To the reader: each result here is what a machine-learned model estimates the named functional would give, not a calculation or measurement. Some random noise has been added.

Q: What is the ML-predicted HSE06 pairwise binding energy for a pair of adjacent defects in germanium comprising the Nb interstitial and substitutional Pd (remark: all defects neutral)? A: about 1.8 eV.
Estimated incremental interstitial binding energy for Si (Fd-3m) containing the Nb_i defect attached to a vacancy decorated with one P on adjacent substitutional sites (remark: all defects neutral) (ML-predicted HSE06): about 2.96 eV.
Method: ML-predicted HSE06; property: neutral binding energy (referenced to the two isolated neutral defects, positive if pairing is favoured); structure: Si (Fd-3m) with Cl at a site normally held by Si sitting right next to an extra vanadium atom between lattice sites; value: 1.9 eV.
The value we adopt for the ML-predicted HSE06 defect-pair binding energy of the 1NN complex of substitutional Pt on the Ge site with a single Ni interstitial in Ge (remark: all defects neutral) is about 1.43 eV.
Entry for a vacancy on the Si sublattice adjacent to substitutional Ba on the Ge site in SiGe: ML-predicted HSE06 binding energy (cost of moving the two defects far apart, all species neutral) = 2.8 eV.
The short answer is that the ML-predicted HSE06 pair binding energy (neutral charge states, negative if unbound) for the 1NN complex of an extra O atom between lattice sites with the Cl_Si substitutional defect in Si (Fd-3m) is about 1.8 eV.
When the complex formed when one Co atom in an interstitial position joins the Te3V cluster in Ge is treated with ML-predicted HSE06, the neutral-interstitial binding energy is 1.8 eV.
We consider substitutional Mg on the Ge site as a nearest neighbour of Ca substituting for Ge in SiGe, ordered as zinc blende (the real alloy is random), for which the ML-predicted HSE06 binding energy (neutral pair relative to its separate neutral parts, positive if bound) is 1.1 eV.
The predicted defect-defect binding energy for Nb at an interstitial site adjacent to an interstitial F atom in silicon (remark: all defects neutral), using ML-predicted HSE06, is 0.7 eV.
Method: ML-predicted HSE06; property: neutral binding energy (referenced to the two isolated neutral defects, positive if pairing is favoured); structure: SiGe with an interstitial B atom sitting right next to Fe substituting for Si; value: 3.3 eV.
Note that the ML-predicted HSE06 defect binding energy (pair and separate parts all uncharged, positive means bound) for a substitutional Ba atom next to an interstitial Al atom in silicon is 2.8 eV.
Result for the nearest-neighbour pair of the Cu-on-Ge substitution and Si occupying one Ge site in germanium, ML-predicted HSE06 level, neutral-pair binding energy (positive when the pair is more stable than its separate neutral parts): about -0.1 eV.
We consider the nearest-neighbour pair of a single O atom replacing Ge and one O atom in place of a host Ge atom in Ge (Fd-3m), for which the ML-predicted HSE06 pair binding energy (neutral charge states, negative if unbound) is 1.3 eV.
Method: ML-predicted HSE06; property: interstitial detachment energy (cost of moving the added interstitial far from the cluster, all species neutral); structure: one Co atom in an interstitial position added to a complex of one vacancy and four Si on adjoining lattice sites in germanium; value: 4.5 eV.
Modelling the 1NN complex of the Nb-on-Si substitution with interstitial Pd in SiGe with ML-predicted HSE06, one finds that the neutral complex binding energy is about 0.8 eV.
